About these data: all values are estimated by a machine-learned model of the named method and are neither calculated nor measured. Some random noise has been added.

The binding energy (neutral defects, energy released on pairing) for the vacancy-rhenium pair ($\mathrm{Va_{Al}}$–$\mathrm{Re_{La}}$) in rhombohedral perovskite lanthanum aluminum oxide, according to ML-estimated HSE06, is about 2.1 eV.
Next is Be on Ga's site next to Mo on Ga's site in zinc-blende GaSb (F-43m), where ML-estimated HSE06 puts the binding energy E_b (neutral pair from neutral constituents, energy cost of separating the pair) at about 0.4 eV.
We consider the Cr(110)/TiN(110) (rock salt type) interface after the addition of 9.2 atoms/nm² of C (remark: this method has passed no lab check, and failed one on pairs that react), for which the ML-estimated r2SCAN+rVV10 impurity-modified work of separation is 2.95 J m-2.
System: a film of Ni(111) on Y2SiO5(-111) (X2 oxyorthosilicate type) with 2.6e14 Cr atoms per square centimetre at the interface (remark: not checked against measurements); functional: ML-estimated r2SCAN; impurity-modified work of separation: 1.7 J m-2.
Checked the ML-estimated r2SCAN segregation energy (best interface site versus semiconductor bulk, negative values favour pile-up) for one Na atom in an interstitial position at the Si(100) face beneath a layer of amorphous Zr0.9Al0.1O1.95 (remark: an idealized interface; a learned potential made the glass) and got -3.1 eV.
Method: ML-estimated HSE06; property: binding energy (positive if they attract) (between neutral defects); structure: La on Ga's site next to interstitial W in CuAu-I ordered InGaAs2 (P-4m2, an ordered alloy); value: about 0.84 eV.
For the Au–C complex (Au<sub>i</sub>–C<sub>S</sub>) in cubic zinc(II) sulfide, the ML-estimated HSE06 complex binding energy (positive = bound) for neutral pair from neutral constituents is about 2.4 eV.
The short answer is that the ML-estimated r2SCAN+rVV10 relaxed interfacial work of separation for Ta(110)/TiO2-ended SrTiO3(001) (cubic perovskite type) with Cr at a dose of 9.9e14 cm^-2 between film and substrate (remark: this method failed a lab check: a work of adhesion's change between two substrates) is about 2.5 J m-2.
Question: For the AsV cluster in elemental silicon with an interstitial Mn atom attached (remark: all defects neutral), what is the interstitial trapping energy in ML-estimated HSE06? Answer: 3.7 eV.
The table lists the ML-estimated r2SCAN relaxed work of separation for a film of In(101) on Ta-ended TaN(0001) (tungsten carbide structure) with Cl at an areal density of 7.5 nm^-2 at the interface (remark: not checked against measurements) as 0.1 J m-2.
Within the ML-estimated HSE06 approximation, the pair binding energy (isolated defects minus complex) for neutral defects for B on Mo's site next to Si on S's site in 2H-MoS2 (P63/mmc) takes the value 1.43 eV.
ML-estimated r2SCAN segregation energy (final minus initial energy as the dopant leaves the semiconductor interior for the best interface site) for the S_Si substitutional defect at the Si(110) face beneath a layer of HfN (remark: an idealized interface): -2.84 eV.
The ML-estimated r2SCAN value of the dopant segregation energy (best interface site relative to the semiconductor interior, negative if the interface is preferred) for the Yb3Ge5/Si(111) interface with the vanadium interstitial (remark: an idealized interface) is about -0.98 eV.
For a complex of a Fe dopant on a Ge site and vanadium in an interstitial position in α-quartz GeO2, ML-estimated HSE06 gives the association energy (neutral defects, positive = bound) as 5.40 eV.
Property: relaxed film-substrate work of separation; system: Y2O3(110) (bixbyite type) coated with Ni(111), with H at 1/4 monolayer coverage at the boundary (remark: not checked against measurements); ML-estimated r2SCAN value: 1.0 J m-2.
Note on an interstitial Hf atom neighboring a La substitutional on Ge in zincblende SiGe (ordered alloy phase): binding energy for neutral defects (positive means attraction) with ML-estimated HSE06 is 2.5 eV.
The table lists the ML-estimated HSE06 incremental interstitial binding energy for interstitial Sc attached to a vacancy whose nearest neighbours include four Mg in Si (elemental silicon) (remark: all defects neutral) as 2.3 eV.
What does ML-estimated HSE06 give for the Eb (energy released on pairing) for neutral defects of an O_{i}-Si_{As} pair in AlAs (aluminum arsenide)? 1.6 eV.
